1. HfSn deposited on ZnO(0001): ML-r2SCAN meta-GGA specific interfacial energy -3.2 J/m2
2. YAg on Si(001): ML-r2SCAN meta-GGA specific interfacial energy -0.4 J/m2
3. HfGe₂ deposited on N-terminated diamond(001): ML-r2SCAN meta-GGA specific interfacial energy 1.7 J/m2
4. NbSi₂ deposited on AlAs(001): ML-r2SCAN meta-GGA specific interfacial energy 1.7 J/m2
5. CaAl₂ deposited on Si(111), with Sn segregation: ML-r2SCAN meta-GGA specific interfacial energy 0.5 J/m2
6. RuAl on AlN(000-1): ML-r2SCAN meta-GGA specific interfacial energy 2.6 J/m2
7. Au₃In deposited on Ga₂AsP(001): ML-r2SCAN meta-GGA specific interfacial energy 0.5 J/m2
8. Ca₂In deposited on F-terminated diamond(001): ML-r2SCAN meta-GGA specific interfacial energy -3.4 J/m2
9. Mo3Ga on CdZnTe2(001): ML-r2SCAN meta-GGA specific interfacial energy 1.6 J/m2
10. YIr₂ deposited on InAs(001): ML-r2SCAN meta-GGA specific interfacial energy 0.4 J/m2
11. Ni₃Sn₄ deposited on Ga₂AsP(001): ML-r2SCAN meta-GGA specific interfacial energy 0.9 J/m2
12. NbGe₂ deposited on GaP(110): ML-r2SCAN meta-GGA specific interfacial energy 1.1 J/m2
13. TaPd₃ deposited on F-terminated diamond(110): ML-r2SCAN meta-GGA specific interfacial energy -2.8 J/m2
14. Ir on GaAs(110): ML-r2SCAN meta-GGA specific interfacial energy 1.0 J/m2
15. W on BP(001): ML-r2SCAN meta-GGA specific interfacial energy 2.1 J/m2
16. Nb₄N₅ deposited on InP(110): ML-r2SCAN meta-GGA specific interfacial energy 1.6 J/m2
17. TiCu deposited on InAs(110): ML-r2SCAN meta-GGA specific interfacial energy -0.1 J/m2
18. V3Sb on InAlAs2(001): ML-r2SCAN meta-GGA specific interfacial energy 0.9 J/m2
19. ScNi₂ deposited on Si(111): ML-r2SCAN meta-GGA specific interfacial energy -0.5 J/m2
20. YGa deposited on AlAs(110): ML-r2SCAN meta-GGA specific interfacial energy -0.5 J/m2
21. Mg on c-BN(110): ML-r2SCAN meta-GGA specific interfacial energy 3.0 J/m2
22. Yb3Si5 on InAlP2(110): ML-r2SCAN meta-GGA specific interfacial energy 0.0 J/m2
23. Hf₅Ga₃ deposited on CdSe(0001̄): ML-r2SCAN meta-GGA specific interfacial energy -0.5 J/m2
24. ScRh₃ deposited on InGaP₂(110): ML-r2SCAN meta-GGA specific interfacial energy -0.6 J/m2
25. Mo deposited on InAlP₂(001): ML-r2SCAN meta-GGA specific interfacial energy 0.8 J/m2
26. ScPt3 on CdTe(001): ML-r2SCAN meta-GGA specific interfacial energy 0.8 J/m2
27. WSi₂ deposited on GaAs(110): ML-r2SCAN meta-GGA specific interfacial energy 2.0 J/m2
28. YNi₃ deposited on 6H-SiC(0001̄): ML-r2SCAN meta-GGA specific interfacial energy 1.1 J/m2
29. Y₃Au₂ deposited on 4H-SiC(0001): ML-r2SCAN meta-GGA specific interfacial energy 1.3 J/m2
30. VSn₂ deposited on AlN(0001̄): ML-r2SCAN meta-GGA specific interfacial energy 1.9 J/m2
31. MoIr deposited on GaN(0001̄): ML-r2SCAN meta-GGA specific interfacial energy 2.1 J/m2
32. YAg deposited on In₂AsP(001): ML-r2SCAN meta-GGA specific interfacial energy -1.6 J/m2